Estimated by a model fitted to DFT

Q: What does ML-estimated r2SCAN+rVV10 give for tetragonal Fe2B (001) on top of cubic RbF (100) (remark: this method failed a lab check: work of separation)?
A: The work of separation is 0.38 J m⁻².

Q: What does ML-estimated r2SCAN+rVV10 give for α-Al (100) on top of rocksaline MgMoN2 (10-12) (remark: this method failed a lab check: work of separation)?
A: The work of separation is 3.01 J m⁻².

Task: estimate the ML-estimated r2SCAN+rVV10 result for I4/mmm WSi2(101) on Fm-3m Be2C(111) (remark: this method failed a lab check: work of separation).
Answer: work of separation 1.22 J m⁻²

Q: What does ML-estimated r2SCAN+rVV10 give for tetragonal MnPd (110) on top of FeB-type ZrGe (001)?
A: The work of separation is 2.94 J m⁻².

Q: What does ML-estimated r2SCAN+rVV10 give for TiO2-terminated BaTiO3 (001) covered by Pt3Sn (111) (remark: this method failed a lab check: a work of adhesion's change between two substrates)?
A: The work of separation is 1.1 J m⁻².

Task: estimate the ML-estimated r2SCAN+rVV10 result for cubic ScAl3 (110) on top of cubic SrTiO3 (100) (remark: this method failed a lab check: work of separation).
Answer: work of separation 2.1 J m⁻²

Q: What does ML-estimated r2SCAN+rVV10 give for cubic HfRu (100) on top of palmierite-type Ba3V2O8 (01-12) (remark: this method failed a lab check: work of separation)?
A: The work of separation is 1.33 J m⁻².

Q: What does ML-estimated r2SCAN+rVV10 give for orthorhombic SrNbO3 (101) on top of cubic BaO (100) (remark: this method failed a lab check: work of separation)?
A: The work of separation is 2.73 J m⁻².

Q: What does ML-estimated r2SCAN+rVV10 give for Pnma Cr3C(011) on Fm-3m CdF2(110) (remark: this method failed a lab check: work of separation)?
A: The work of separation is 2.22 J m⁻².

Q: What does ML-estimated r2SCAN+rVV10 give for hexagonal SrAg5 (11-21) on top of pyroxene-type BiGaO3 (100) (remark: this method failed a lab check: work of separation)?
A: The work of separation is 1.2 J m⁻².

Task: estimate the ML-estimated r2SCAN+rVV10 result for tetragonal PaAs2 (001) on top of tetragonal CaHCl (001) (remark: this method failed a lab check: work of separation).
Answer: work of separation 0.67 J m⁻²

Task: estimate the ML-estimated r2SCAN+rVV10 result for tetragonal TiSb2 (101) on top of monoclinic Pd7Se2 (10-1).
Answer: work of separation 2.5 J m⁻²